Surrogate-model predictions for materials that may not exist

[ML-DFT (r2SCAN)] CaZnGe2(0001) surface (P-3m1, No. 164): E_vac − EF = 4.24 eV
[ML-DFT (r2SCAN)] Ta6Tc7Al(02-21) surface (R-3, No. 148): E_vac − EF = 4.17 eV
[ML-DFT (r2SCAN)] Cr2FeIr8(131) surface (C2/m, No. 12): E_vac − EF = 5.17 eV
[ML-DFT (r2SCAN)] AlFr2O6 (P42/mnm), (100) surface: E_vac − EF = 4.40 eV
[ML-DFT (r2SCAN)] MnCuAu2 (I4/mmm), (001) surface: E_vac − EF = 4.58 eV
[ML-DFT (r2SCAN)] Ba3BiN4(001) surface (Immm, No. 71): E_vac − EF = 1.82 eV
[ML-DFT (r2SCAN)] HfTaNb6(102) surface (Amm2, No. 38): E_vac − EF = 3.94 eV
[ML-DFT (r2SCAN)] Zn5Fe15Co12Ni8(1-31) surface (P1, No. 1): E_vac − EF = 4.82 eV